Machine-learning estimates, not calculations

We ran ML-predicted r²SCAN on vacancy-mediated Ca diffusion on the Si sublattice in 3C-silicon carbide (+2 charge state) and found that its migration barrier is 5.53 eV.